Machine-learning estimates, not calculations

crystal, symmetry, case, functional, remark, result
4H-SiC, -, -1 state of the W_C–V_C complex, ML-HSE06, -, migration barrier 4.16 eV
monoclinic HfO2, -, 1NN complex of one La atom in place of a host Hf atom with Na substituting for Hf, ML-predicted HSE06, -, binding energy of the -2 complex 0.59 eV
Al2O3, C2/m, "P_O bound to a nearest-neighbour O vacancy in the +1 charge state, θ-phase", ML-r2SCAN, -, diffusion barrier 2.77 eV
α-quartz SiO2, -, As_Si-Li_i pair, ML-HSE06, shallow levels aren't counted, thermodynamic charge transition level (0/-2) from the valence band 7.29 eV
beta-Ga2O3, C2/m, H at an interstitial site immediately neighbouring the C_i defect, surrogate HSE06, -, "energy lowering upon pairing, C_i(0) + H_i(+1) + 2 e⁻ → C_i–H_i(-1) 0.81 eV"
"Hf0.5Zr0.5O2 in hafnia's polar orthorhombic form, with Hf and Zr in alternate (001) planes", -, Ge substituting for Zr immediately neighbouring an extra O atom between lattice sites, estimated HSE06, shallow levels aren't counted, E_C − ε(+2/0) 4.55 eV
wurtzite GaN, -, Hf_Ga-P_N pair, ML-HSE06, -, binding energy with pair and constituents neutral -0.22 eV
monoclinic ZrO2, -, substitutional lutetium on the zirconium sublattice paired with a Sr_Zr substitution, ML-estimated HSE06, -, binding energy for all-neutral constituents 0.79 eV
"crystalline InGaZnO4, with Ga and Zn ordered in rows", -, Be_In-La_Zn complex, ML-HSE06, -, pair binding energy for a Fermi level at the conduction band's bottom 0.82 eV
YF3, Pnma, "N migration by the vacancy mechanism, orthorhombic, on F's site, paired with a vacancy of F, charge -1", ML-predicted r2SCAN, -, migration barrier 0.88 eV
bulk 2H-MoS2, -, Be substituting for Mo paired with W at a Mo site, ML-HSE06, shallow levels aren't counted, thermodynamic charge transition level (-1/-2) from the valence band 0.59 eV
diamond-cubic Ge, -, silicon substituting for germanium beside substitutional nickel on the germanium sublattice, ML-estimated HSE06, -, binding energy (positive if they attract) (between neutral defects) 0.05 eV